Surrogate-model predictions

zirconium disilicide (001)/hexagonal cadmium sulfide (101̄0) by ML-estimated r²SCAN+rVV10 (remark: this method failed a lab check: work of separation) => work of separation W_sep 1 J m⁻²
RuAl₂(111)/tin dioxide (110) by ML-estimated r²SCAN+rVV10 => work of separation W_sep 2.2 J m⁻²